Estimated by a model fitted to DFT

According to ML-estimated DFT-HSE06, C at the O position paired with Cd at the Sn position (C_O–Cd_Sn) in rutile tin(IV) oxide [P4₂/mnm, no. 136] (remark: shallow levels aren't counted) has a transition level (4+/5+) below Ec of 2.34 eV.